Estimates, from a fitted model

For each compound: ML-estimated temperature of fusion [kelvins]; ML-estimated Young modulus [GPa]; ML-estimated thermal conductivity [W/(m K)]
La2 O6 Sr2 Zn1: 1900 139 1.67
TaMg3: 1200 100 28.7
Ce1 S3: 1500 73 2.04
Fe9 Ga1 O24 Te3: 1500 213 7.0
KRb2InCl6 [Fm-3m]: 970 21.6 0.87
Cl3 Cs1 Sr1: 1100 27.1 1.05
Gd1 In2: 1500 77 12.9
Cs1 Fe1 Se2: 1100 24.9 1.90
Nd2 O5 S1: 1800 110 2.53
Ca1 F3 K1 [#221]: 1400 70 4.36
La1 Li1 S2 [#166]: 1700 71 1.83
Mn2 O1: 1600 159 9.9
Mg2SiAs8P: 1000 79 1.86
Br3 Ca1 K1: 920 24.2 0.98
Na3 P1 Se3: 840 27.9 0.95
As1 Cu1 Os1: 1400 178 9.8
Br2 Y1: 1100 30.0 1.67
K1 Li2 Sb1: 1100 37.3 2.96
As4 Ca2 Ti1 Zr1: 1800 103 3.02
Ba2 Ca2 O19 P6: 1400 79 1.81
Cr3 Li1 S6: 1400 89 2.76
N2 Y1 [#194]: 1900 213 13.0
Rb3 S3 Sb1: 910 19.9 0.74
Fe2 Sn3 [#116]: 1100 125 2.57
H4 Li4 Ni1: 830 77 22.7
F6 Ru1 Sr1 [#148]: 880 53 1.40
AgCo: 1300 119 49.9
RbYF4: 1200 58 2.52
Rb2Zn6O7: 1500 100 3.78
In4Ag3: 580 41.6 43.3
Br3 Co1 [#176]: 490 21.9 1.30
SrIrSe3: 1400 64 1.62